Machine-learning estimates, not calculations

Within surrogate r2SCAN+rVV10, Im-3m Ta(110) on Pbcm PbO(100) (remark: this method failed a lab check: work of separation) is found to have a separation work of 0.84 J m-2.